{"formula": "1T-TaS2/monolayer tin disulfide contact", "xc": "ML-r2SCAN+rVV10", "unrelaxed work of separation W_sep [J m-2]": 0.23}
{"formula": "niobium diselenide/monolayer tin monosulfide contact", "xc": "ML-r2SCAN+rVV10", "unrelaxed work of separation W_sep [J m-2]": 0.40}